Rough figures, taken from calculations and perturbed at random.

In this work, the ΔE_v (Al₀.₈₇₅Ga₀.₁₂₅As relative to In₀.₃₇₅Al₀.₆₂₅P) for Al₀.₈₇₅Ga₀.₁₂₅As/In₀.₃₇₅Al₀.₆₂₅P, pseudomorphic on AlP₀.₈₁₂₅Sb₀.₁₈₇₅(001) at the approximate HSE06+SOC level is about 0.4 eV.
For the ΔE_v (Ca₃PN relative to Bi₂OS₂) of the Ca₃PN(110) (Pm3̄m)/Bi₂OS₂(001) (P4/nmm) interface, approximate r²SCAN+rVV10 with HSE06 band edges yields about 1.64 eV.
In approximate HSE, the complex binding energy for neutral defects (isolated defects minus complex) associated with the La–Y complex (La(Zr)–Y(Zr)) in ordered Hf₀.₅Zr₀.₅O₂ (Pc, alloy with ordered site occupancy) is about 0.6 eV.
Note that the approximate r²SCAN+rVV10 with HSE06 band edges ΔE_v (Bi₂Te₃ relative to SrTiO₃) for the Bi₂Te₃(0001) (R3̄m)/SrTiO₃(110) (Pm3̄m) interface is 1.89 eV.
[approximate r²SCAN] The segregation energy from bulk Si₀.₅Ge₀.₅ for an interfacial S_Ge or S_Si defect in the Si₀.₅Ge₀.₅/Si(110) heterostructure (incorporated dose: 1.19x10^14 at/cm2) (remark: the alloy is an ordered stand-in) is 0.08 eV.
For a system consisting of the Li–Zr complex (Li(Ga)–Zr(Ga)) in beta-Ga₂O₃, the approximate HSE complex binding energy for n-type limit, E_F = E_c (isolated defects minus complex) is about 1.3 eV.
Using approximate r²SCAN (VASP, on a learned potential's structure, cutoff ev: 450, grain ang: 15, mesh ang: 45, relaxed ang: 10, semicore: True), we find that the segregation energy per defect for a (10-11) grain boundary in Ru with O in hole 2 and O for its tight atom is about -2.22 eV.
Using approximate PBE0, we find that the (+/-) defect level above the top of the valence band for the vacancy–H complex (V(Ga)–Hᵢ) in monoclinic Ga₂O₃ (remark: the host may rearrange around v_Ga–H_i(+1); v_Ga–H_i can rearrange into a lower defect) is 1.66 eV.
The approximate HSE number for the metastable (2+/+) defect level below the bottom of the conduction band of the Te–H complex (Te(P)–Hᵢ) in GaP (remark: Te_P–H_i(+2) is lower with its parts further apart) is 0.8 eV.
